Machine-learning estimates, not calculations

Formula, Functional, Remark, Interface separation energy [J m⁻²]
LuIr2(100)/YPt2(110), ML-r2SCAN+rVV10, -, 3.5
Pd7Se2(001)/ZrSe3(101), ML-r2SCAN+rVV10, this method failed a lab check: work of separation, 1.12
P-3m1 TiTe2(0001) on R3m Ga3PO7(11-20), ML-r2SCAN+rVV10, this method failed a lab check: work of separation, 0.26
P63/mmc WS2(0001) on P63/mmc InSe(0001), ML-r2SCAN+rVV10, -, 0.28
P-6m2 LiPd(0001) on Pm-3m TmIn3(110), ML-r2SCAN+rVV10, -, 2.53
R3m MoS2(0001) on R-3c IrF3(0001), ML-r2SCAN+rVV10, -, 0.7
Nb3S4(10-10)/Na2PtO2(011), ML-r2SCAN+rVV10, this method failed a lab check: work of separation, 1.17
1T'-MoTe2(001)/In4Se3(010), ML-r2SCAN+rVV10, this method failed a lab check: work of separation, 0.17